a-GeO2 on In2AsP
functional: ML-r²SCAN with hybrid band edges
remark: a learned potential made the glass; this method failed a lab check
electron barrier: 1.86 eV